Estimated by a model fitted to DFT

TiRu(111) on top of KInTe2(100)
functional: surrogate r²SCAN+rVV10
remark: this method failed a lab check: work of separation
work of separation W_sep: 2.38 J/m²

RhTe(10-10) on top of LaCuO3(10-14)
functional: surrogate r²SCAN+rVV10
work of separation W_sep: 0.93 J/m²

PbS(110) on top of SrF2(110)
functional: surrogate r²SCAN+rVV10
work of separation W_sep: 0.64 J/m²

Zr5Al3C(10-11) on top of TaB2(10-11)
functional: surrogate r²SCAN+rVV10
work of separation W_sep: 3.05 J/m²

I4/mmm OsAl2(001) on Fd-3m Ge(100)
functional: surrogate r²SCAN+rVV10
work of separation W_sep: 1.88 J/m²

Nb5Ge3(211) on top of Ta2Si(101)
functional: surrogate r²SCAN+rVV10
work of separation W_sep: 3.52 J/m²

Fm-3m Co(110) on P-3m1 Sb2Te(0001)
functional: surrogate r²SCAN+rVV10
work of separation W_sep: 2.09 J/m²

Ta2Ni(101) on top of NbIr(110)
functional: surrogate r²SCAN+rVV10
work of separation W_sep: 5.29 J/m²

ThGe(100) on top of Nb4AlC3(0001)
functional: surrogate r²SCAN+rVV10
work of separation W_sep: 3.06 J/m²

CoGe(001) on top of CuInO2(11-20)
functional: surrogate r²SCAN+rVV10
remark: this method failed a lab check: work of separation
work of separation W_sep: 1.85 J/m²

Zr5Al3C(10-10) on top of AuSn(10-10)
functional: surrogate r²SCAN+rVV10
work of separation W_sep: 2.85 J/m²

Ni3Si(100) on top of HfGe2(010)
functional: surrogate r²SCAN+rVV10
work of separation W_sep: 4.27 J/m²

YbPd(110) on top of CaMg2Bi2(0001)
functional: surrogate r²SCAN+rVV10
remark: this method failed a lab check: work of separation
work of separation W_sep: 1.38 J/m²

MgSiN2(100) on top of monoclinic BiVO4(11-1)
functional: surrogate r²SCAN+rVV10
work of separation W_sep: 1.87 J/m²

SiGe(110) on top of Bi2Al4O9(010)
functional: surrogate r²SCAN+rVV10
work of separation W_sep: 0.96 J/m²

YNi2(111) on top of Ti5Si3(0001)
functional: surrogate r²SCAN+rVV10
work of separation W_sep: 3.55 J/m²

Pt3Sn(111) on CoSi2(110) (fluorite structure)
functional: surrogate r²SCAN+rVV10
remark: this method has passed no lab check, and failed one on pairs that react
work of separation W_sep: 3.17 J/m²

TbHg(100) on top of hexagonal CdSe(11-20)
functional: surrogate r²SCAN+rVV10
remark: this method failed a lab check: work of separation
work of separation W_sep: 2.11 J/m²

Zn(0001)/Zr-terminated SrZrO3(101)
functional: surrogate r²SCAN+rVV10
remark: this method failed a lab check: a work of adhesion's change between two substrates
work of separation W_sep: 0.8 J/m²

Ag(110) on top of SrSi6N8(010)
functional: surrogate r²SCAN+rVV10
remark: this method failed a lab check: work of separation
work of separation W_sep: 1.22 J/m²

CdGeAs2(100) on top of ZnGa2Te4(100)
functional: surrogate r²SCAN+rVV10
work of separation W_sep: 1.23 J/m²

P-3m1 Ta2C(0001) on Ccce AuSn4(010)
functional: surrogate r²SCAN+rVV10
work of separation W_sep: 3.15 J/m²

Cd(0001) on top of LaZn5(10-10)
functional: surrogate r²SCAN+rVV10
work of separation W_sep: 1.81 J/m²

Er2O2Se(0001) on top of CeO2(111)
functional: surrogate r²SCAN+rVV10
work of separation W_sep: 2.24 J/m²